MgZr2Rh4Zn in R-3m by ML-DFT (r2SCAN) → DOS at E_F with SOC 0.193 per eV per atom